Task: estimate the ML-r²SCAN+U+rVV10 result for HfI2Br2 (Cmmm).
Answer: m_e* 1.20 m_e

Q: What does ML-DFT (r2SCAN) give for LiCd2AlS4 (Pna21, orthorhombic)?
A: The m_e* is 0.28 m_e.